Machine-learning estimates.

According to ML-r2SCAN shifted to the HSE06 gap, Cu2MgV2O8 in P21/m has a coefficient of direct absorption for 589 nm light of 0.0 per μm.